In place of calculations or measurements, all entries below give a machine-learned model's estimate of what the named method would yield. Some random noise has been added.

The complex binding energy for neutral pair from neutral constituents (energy released on pairing) for Cr on Si's site next to N on Si's site in zinc-blende SiGe (F-43m, an ordered alloy), according to ML-estimated hybrid DFT (HSE06), is about 1.7 eV.
For an interstitial Na atom added to the dopant-decorated vacancy Be4V in diamond cubic Si (Fd-3m), the sequential binding energy (energy with which the preformed neutral cluster holds one further neutral interstitial) expected from ML-estimated hybrid DFT (HSE06) is 3.29 eV.
Question: For an interstitial Cu atom trapped by a vacancy with three B on neighbouring lattice sites in diamond cubic Si (Fd-3m) (remark: all defects neutral), what is the interstitial-to-cluster binding energy in ML-estimated hybrid DFT (HSE06)? Answer: about 3.04 eV.
The ML-estimated hybrid DFT (HSE06) number for the complex binding energy (neutral defects, energy cost of separating the pair) of the Hfᵢ–Pdᵢ pair in diamond cubic silicon (Fd3̄m, No. 227) is 1.1 eV.
ML-estimated hybrid DFT (HSE06) binding energy (positive if they attract) (between neutral defects) for the ruthenium–selenium complex (Ru(Ge)–Se(Ge)) in zinc blende SiGe (compositionally ordered alloy): 1.2 eV.
With exchange and correlation described by ML-estimated hybrid DFT (HSE06), the capture energy (drop in energy on adding one neutral interstitial to the neutral cluster) for an interstitial Ru atom bound to a single Te3V defect in diamond cubic Si is 1.33 eV.
Note that the ML-estimated hybrid DFT (HSE06) sequential binding energy (energy with which the preformed neutral cluster holds one further neutral interstitial) for Cr at an interstitial site trapped by a vacancy decorated with four Al on adjacent substitutional sites in diamond cubic silicon (#227) is 2.21 eV.
The predicted total cluster binding energy for the Sn2Ga2V complex in diamond-cubic Ge (Fd-3m) (remark: all defects neutral), using ML-estimated hybrid DFT (HSE06), is 2.64 eV.
For a system consisting of interstitial H trapped by the Bi3V complex in diamond-cubic Ge (Fd-3m) (remark: all defects neutral), the ML-estimated hybrid DFT (HSE06) interstitial trapping energy is 2.1 eV.
The ML-estimated hybrid DFT (HSE06) functional places the binding energy (positive if they attract) (between neutral defects) for a Zn interstitial defect neighboring substitutional O on the Ge site in zinc-blende Si0.5Ge0.5 (atomically ordered alloy) at about 2.5 eV.
The ML-estimated hybrid DFT (HSE06) functional places the binding energy E_b (positive means attraction) for neutral defects for a nearest-neighbor Ag_{Si}–B_{Si} pair in zincblende SiGe (an ordered alloy) at 0.3 eV.
Turning to a monovacancy with one N substituted in its first shell in Si-I after capturing vanadium at an interstitial site, the ML-estimated hybrid DFT (HSE06) capture energy (drop in energy on adding one neutral interstitial to the neutral cluster) amounts to about 3.2 eV.
